{"compound": "a-La0.5Al0.38Si0.12O1.56", "method": "ML-DFT-r2SCAN", "remark": "a learned potential made the glass", "E_form [eV per atom]": -3.42}
{"compound": "aluminum (Al)", "space_group": "I-43m, no. 217", "system": "dilute Ag solute", "method": "ML-DFT-r2SCAN", "ΔH_sol (elemental solute reference) [eV]": 0.19}
{"compound": "HgCdO2(100) contacted by ScAl3(100)", "method": "ML-r2SCAN+rVV10 with HSE06 band edges", "remark": "this method failed a lab check", "electron Schottky barrier [eV]": -0.09}
{"compound": "amorphous hafnium aluminum oxynitride (Hf0.94Al0.06O0.807N0.775)", "method": "ML-r2SCAN+rVV10", "remark": "a learned potential made the glass", "E_form [eV per atom]": -2.69}
{"compound": "Be2GeON2", "space_group": "Cmc21, no. 36", "system": "point defect Sc_Ge", "method": "ML-r2SCAN with HSE06 band edges", "remark": "further charges may be stable", "acceptor ionization energy (-1/0) [eV]": 1.14}
{"compound": "1L-α-In2Se3 (octahedral In down) in contact with TaN(100)", "method": "ML-r2SCAN+rVV10 with HSE06 band edges", "remark": "this method failed a lab check", "electron Schottky barrier [eV]": -0.29}
{"compound": "monolayer SnS on Zn(10-10)", "method": "ML-r2SCAN+rVV10 with HSE06 band edges", "remark": "this method failed a lab check", "electron Schottky barrier [eV]": 0.94}
{"compound": "Hf4W", "space_group": "C2/m, no. 12", "method": "ML-DFT-r2SCAN", "incompressibility [GPa]": 124}
{"compound": "Cu4Ge", "space_group": "I4/m", "method": "ML-DFT-r2SCAN", "formation energy from the elements [eV per atom]": 0.03}
{"compound": "GdGe4In (111)", "space_group": "F-43m, no. 216", "method": "ML-DFT-r2SCAN", "surface energy σ [J m-2]": 0.60}
{"compound": "largely disordered NiTa–Al2O3 interface, interfacial oxygen 2 nm⁻²", "method": "ML-DFT-r2SCAN", "remark": "a learned potential made the glass; this method failed a lab check", "metal gate effective work function [eV]": 4.10}
{"compound": "Ni3CuH", "space_group": "Pm-3m", "method": "ML-DFT-r2SCAN", "formation energy from the elements [eV per atom]": 0.06}
{"compound": "Ba3Ca3C6Se2", "space_group": "P2", "method": "ML-DFT-r2SCAN", "estimated energy band gap [eV]": 1.10}
{"compound": "Ir(001) on AlF3(01−12) (rhombohedral trifluoride structure)", "method": "ML-r2SCAN+rVV10 with HSE06 band edges", "electron Schottky barrier [eV]": 2.75}
{"compound": "alpha-gadolinium metaborate (110)", "system": "from the bulk band edges", "method": "ML-DFT-r2SCAN", "VBM depth below vacuum [eV]": 7.42}
{"compound": "Sr2PtCu3Ge4", "space_group": "P-4m2, no. 115", "method": "ML-DFT-r2SCAN", "estimated energy band gap [eV]": 0.00}